Estimates for ideal, clean interfaces

compound  theory  remark  result
MoSi$_{2}$ (110)/In (101)  ML-predicted r²SCAN+rVV10  -  work of separation per unit area 1.68 J/m^2
interface between Hf (0001) and FeB-structured HfSi (111)  ML-predicted r²SCAN+rVV10  this method has passed no lab check, and failed one on pairs that react  interface separation energy 3.61 J/m^2
interface between Tl (0001) and monoclinic tungsten trioxide-structured WO$_{3}$ (010)  ML-predicted r²SCAN+rVV10  this method failed a lab check: a work of adhesion's change between two substrates  interface separation energy 0.57 J/m^2
Fm-3m La(110) on Pca21 HfO2(110)  ML-predicted r²SCAN+rVV10  this method failed a lab check: work of separation  work of separation per unit area 2.38 J/m^2
PdAs$_{2}$ (100)/InAs (100)  ML-predicted r²SCAN+rVV10  this method failed a lab check: work of separation  work of separation per unit area 1.36 J/m^2
LaCd (100)/AlInP$_{2}$ (001) [zincblende (100)]  ML-predicted r²SCAN+rVV10  this method failed a lab check: work of separation  work of separation per unit area 2.38 J/m^2
Cmcm TaB(010) on P-6m2 ZrTe(11-20)  ML-predicted r²SCAN+rVV10  -  work of separation per unit area 3.16 J/m^2
LuS (100)/Hf$_{2}$Te (001)  ML-predicted r²SCAN+rVV10  -  work of separation per unit area 1.23 J/m^2
interface between Li (110) and Sn-terminated 211 MAX-structured Zr$_{2}$SnC (0001)  ML-predicted r²SCAN+rVV10  this method has passed no lab check, and failed one on pairs that react  interface separation energy 2.29 J/m^2
Li (111)/Ba$_{3}$P$_{2}$O$_{8}$ (0001)  ML-predicted r²SCAN+rVV10  this method failed a lab check: work of separation  work of separation per unit area 0.69 J/m^2
ScNbO$_{4}$ (11-1)/Y$_{2}$Si$_{2}$O$_{7}$ (010)  ML-predicted r²SCAN+rVV10  -  work of separation per unit area 1.48 J/m^2
V (100)/bcc W (100)  ML-predicted r²SCAN+rVV10  -  work of separation per unit area 5.82 J/m^2
Au (100)/Ag$_{2}$ZnSiS$_{4}$ (010)  ML-predicted r²SCAN+rVV10  this method failed a lab check: work of separation  work of separation per unit area 1.03 J/m^2
interface between Sr (001) and Y-terminated aluminium diboride-structured YB$_{2}$ (11−21)  ML-predicted r²SCAN+rVV10  this method has passed no lab check, and failed one on pairs that react  interface separation energy 1.05 J/m^2
NdCd (110)/SrIn$_{2}$O$_{4}$ (001)  ML-predicted r²SCAN+rVV10  this method failed a lab check: work of separation  work of separation per unit area 2.05 J/m^2
CuAlS$_{2}$ (101)/MgCl$_{2}$ (0001)  ML-predicted r²SCAN+rVV10  -  work of separation per unit area 0.17 J/m^2
tetragonal PbTiO$_{3}$ (100)/AlGaAs$_{2}$ (100) [zincblende (110)]  ML-predicted r²SCAN+rVV10  -  work of separation per unit area 0.99 J/m^2
P6/mmm YSi2(11-20) on I41/a SrWO4(112)  ML-predicted r²SCAN+rVV10  this method failed a lab check: work of separation  work of separation per unit area 0.75 J/m^2
RuO$_{2}$ (110)/MgB$_{2}$ (10-11)  ML-predicted r²SCAN+rVV10  -  work of separation per unit area 3.09 J/m^2
NbPd$_{3}$ (112)/PdHg (110)  ML-predicted r²SCAN+rVV10  -  work of separation per unit area 2.92 J/m^2
interface between CuZn (110) and Mn5Si3-structured Ti$_{5}$Si$_{3}$ (10−10)  ML-predicted r²SCAN+rVV10  this method has passed no lab check, and failed one on pairs that react  interface separation energy 3.48 J/m^2
Fm-3m KF(100) on P-4m2 AlInAs2(001) [zincblende (100)]  ML-predicted r²SCAN+rVV10  -  work of separation per unit area 0.41 J/m^2
ScRh$_{3}$ (100)/Sc$_{2}$C (0001)  ML-predicted r²SCAN+rVV10  -  work of separation per unit area 4.6 J/m^2
Nb$_{5}$Ge$_{3}$ (211)/Mo (110)  ML-predicted r²SCAN+rVV10  -  work of separation per unit area 4.36 J/m^2